{"formula": "Ti3Si4SeO16", "sg": "Fmmm, #69", "xc": "ML-r2SCAN+rVV10", "electron effective mass [mₑ]": 6}